Rough figures, taken from calculations and perturbed at random

We ran approximate r²SCAN on indium hopping between interstitial positions in ordered Hf$_{0.5}$Zr$_{0.5}$O$_{2}$ in Pc, #7 (ordered ferroelectric, 3+ charge state) (remark: r2SCAN's barrier changed by +0.40 eV from the smaller supercell to the larger, so it may not be converged in the cell's size) and found that its E$_{mig}$ along [1 0 0] is 2.07 eV.